Ag₂In₂SiSe₆ [Cc]; ML-r2SCAN+rVV10; distance to the next valence band: 0.06 eV
Cs₃Na₃Ac₆Se₂S₁₆ [P-3c1]; ML-r2SCAN meta-GGA; distance to the next valence band: 0.00 eV